Neural-network predictions for possibly hypothetical materials (not simulated directly)

At the ML-r2SCAN level, the calcium–palladium anti-site defect pair in Ca4 O6 Pd1 (space group R-3c) (charge: 0) shows an energy to exchange two nearby atoms of 3.45 eV.
According to ML-r2SCAN, the boron–hafnium anti-site defect pair in B2 Hf1 (space group P6/mmm) (charge: 0) has an energy to exchange two nearby atoms of 14.24 eV.
At the ML-r2SCAN level, the barium–holmium anti-site defect pair in Ba1 Ho2 O5 Pd1 (space group P4/mbm) (charge: 0) shows an energy to exchange two nearby atoms of 2.94 eV.
According to ML-r2SCAN, the thallium–gallium anti-site defect pair in Ga1 O2 Tl1 (space group R-3m) (charge: 0) has an energy to exchange two nearby atoms of 3.46 eV.
According to ML-r2SCAN, the copper–strontium anti-site defect pair in Cu4 Fe1 Ga2 P6 Sr1 (space group P2$_1$/m) (charge: 0) has an energy to exchange two nearby atoms of 2.52 eV.
At the ML-r2SCAN+rVV10 level, the scandium–tellurium anti-site defect pair in Cu1 Sc1 Sn1 Te3 (space group Cmcm) (charge: 0) shows an energy to exchange two nearby atoms of 3.99 eV.
At the ML-r2SCAN level, the titanium–tungsten anti-site defect pair in Ti2 W3 (space group P4/mbm) (charge: 0) shows an energy to exchange two nearby atoms of -0.12 eV.
At the ML-r2SCAN+U level, Mn and Fe on each other's sites in MnFe3In4O12 (space group P63/mmc) (charge: 0) shows an energy to exchange two nearby atoms of 0.16 eV.
According to ML-r2SCAN, the strontium–calcium anti-site defect pair in Ba4 Ca3 La1 Rh4 Sr3 (space group Imm2) (charge: 0) has an energy to exchange two nearby atoms of -0.04 eV.
At the ML-r2SCAN level, the antimony–beryllium anti-site defect pair in Be12 O21 Sb4 (space group Cmc2$_1$) (charge: 0) shows an energy to exchange two nearby atoms of 3.26 eV.
According to ML-r2SCAN, the antimony–germanium anti-site defect pair in Ge1 O20 Sb12 (space group I23) (charge: 0) has an energy to exchange two nearby atoms of 1.18 eV.
According to ML-r2SCAN, the nickel–germanium anti-site defect pair in Ga3 Ge2 Mg3 Ni1 (space group P-62m) (charge: 0) has an energy to exchange two nearby atoms of 1.09 eV.
According to ML-r2SCAN+rVV10, the hydrogen–bromine anti-site defect pair in C$_{13}$H$_{13}$BrN$_2$O$_5$ (space group P2$_1$) (charge: 0) has an energy to exchange two nearby atoms of 1.55 eV.
At the ML-r2SCAN level, Pt and In on each other's sites in Sc5Pt6In (space group Immm) (charge: 0) shows an energy to exchange two nearby atoms of 0.99 eV.
According to ML-r2SCAN, the zinc–chromium anti-site defect pair in Cr1 Pd12 Zn3 (space group P4/mmm) (charge: 0) has an energy to exchange two nearby atoms of -0.13 eV.
According to ML-r2SCAN, Fe and Nb on each other's sites in Fe2NbGa (space group Fm-3m) (charge: 0) has an energy to exchange two nearby atoms of 1.02 eV.